Surrogate-model predictions

compound & method & remark & work of separation [J/m²] \\
\hline
hexagonal Os(10-10) on rhombohedral Mo3Te4(11-20) & estimated r2SCAN+rVV10 & - & 1.84 \\
R-3m RbLaO2(10-14) on Pnma YScO3(001) & estimated r2SCAN+rVV10 & - & 0.98 \\
tetragonal AgInSe2(110) on rhombohedral KTbS2(10-14) & estimated r2SCAN+rVV10 & - & 0.49 \\
P63/mmc Dy(0001) on R3m MoS2(0001) & estimated r2SCAN+rVV10 & this method failed a lab check: work of separation & 1.77 \\